Calculated results with some random noise added

Task: estimate the approximate HSE06 result for the first-neighbour pair formed by one As atom in place of a host N atom and the Be_Ga substitutional defect in wurtzite GaN (remark: As_N–Be_Ga(+4) can rearrange into a lower defect; As_N–Be_Ga(+4) has rearranged away from the named sites; As_N–Be_Ga(+4) may not be converged; As_N–Be_Ga can rearrange into a lower defect).
Answer: binding energy (positive if they attract) (As_N(+1) + Be_Ga(0) + 3 h⁺ → As_N–Be_Ga(+4)) 2.49 eV

Task: estimate the approximate HSE06 result for a complex of Ge in place of one Si atom and interstitial C in 4H-SiC.
Answer: ε(+1/0) referenced to the valence band edge 1.87 eV

Task: estimate the approximate HSE06 result for Cl at a site normally held by O in the first coordination shell of Cl at a site normally held by O in α-Al2O3.
Answer: complex binding energy with E_F at the valence band's top 0.22 eV